Task: estimate the ML-r2SCAN result for Sn$_3$CdZn$_2$As$_4$P$_2$ in Cc.
Answer: mean electron effective mass 0.05 m_e

Q: What does ML-PBEsol give for Ni$_3$O$_5$Cu$_4$ in P4/mmm?
A: The bulk modulus is 164 GPa.

Q: What does ML-r2SCAN give for the a-SiO$_2$/a-HfO$_2$ heterostructure with a ternary oxide interlayer of 50 cation% Lu and 50 cation% Ta (remark: a learned potential made the glass; this method failed a lab check; the HfO2 is largely crystalline)?
A: The threshold shift is -0.08 V.

Task: estimate the ML-r²SCAN+rVV10 result for K2Li2TeSe4 in C2/m.
Answer: mean electron effective mass 0.4 m_e

Q: What does ML-r²SCAN+rVV10 give for SrRuMgWO6 in Pc?
A: The estimated band gap is 0.8 eV.

Q: What does ML-r²SCAN+rVV10 give for amorphous Si44K29B27 oxide (remark: a learned potential made the glass)?
A: The density is 2.2 g/cm³.

Task: estimate the ML model of a dielectric-dependent hybrid with spin–orbit coupling result for BaHf0.5Sn0.5O3/K0.5Na0.5SbO3 on YLuO3(001) (remark: this method failed a lab check).
Answer: hole barrier from the first layer into the second -0.1 eV

Q: What does ML-r2SCAN give for In$_3$Zn$_{20}$MgLa$_6$Sr$_{18}$ in Cmmm?
A: The shear modulus is 20 GPa.